Ca4Mg3TaInAu3 (No. 194) / ML-r²SCAN / imaginary part of the dielectric function at 633 nm 17.2